Estimated by a model fitted to DFT

surrogate hybrid DFT (HSE06) gives an oxygen–indium defect pair (O_i–In_Hf) in monoclinic hafnium dioxide a pairing energy for Fermi energy at mid-gap (energy cost of separating the pair) of -0.25 eV.